About these data: all values are estimated by a machine-learned model of the named method and are neither calculated nor measured. Some random noise has been added.

For a defect pair of a Se dopant on a Ge site and the Fe interstitial in zincblende SiGe (an ordered alloy), the binding energy (positive if they attract) (between neutral defects) at the ML-HSE level of theory is 0.8 eV.
The table lists the ML-HSE association energy for neutral pair from neutral constituents (positive = bound) for a copper–tantalum defect pair ($\mathrm{Cu_{i}}$–$\mathrm{Ta_{i}}$) in antiferrodistortive SrTiO$_{3}$ as 0.5 eV.
Note on Sb on the Si sublattice at the interface of SiGe (110) with an overlayer of Zn (remark: an idealized interface): bulk-to-interface transfer energy (dopant energy at the best interface site minus that in the semiconductor) with ML-r²SCAN is about -1.1 eV.
Property: interface segregation energy (referenced to the dopant inside the semiconductor, negative if the best interface site attracts it); system: an extra Na atom between lattice sites at the plane of contact between Ni2Ge and Si (110) (remark: an idealized interface); ML-r²SCAN value: -1.31 eV.
Note on the WB2/Si (111) heterointerface hosting Ga substituting for Si (remark: an idealized interface): dopant segregation energy with ML-r²SCAN is -1.4 eV.
[ML-HSE] The complex binding energy (positive = bound) for neutral pair from neutral constituents for the Bi–Ag complex (Bi_Zr–Agᵢ) in monoclinic ZrO₂ is 1.6 eV.
For Sr on Si's site next to vanadium on Si's site in zinc-blende SiGe (F-43m, an ordered alloy), ML-HSE gives the E$_{bind}$ (isolated defects minus complex) for neutral pair from neutral constituents as about 1.1 eV.
Question: For PdCu3 (relaxed from COD 5910109) on Si (110) with a single S atom replacing Si at the interface (remark: an idealized interface), what is the interfacial segregation energy in ML-r²SCAN? Answer: -2.0 eV.
Going by ML-HSE, the association energy (neutral defects, > 0 is attractive) for a nearest-neighbor As$_\text{Ge}$–Au$_\text{Ge}$ pair in diamond-cubic Ge should be 0.9 eV.
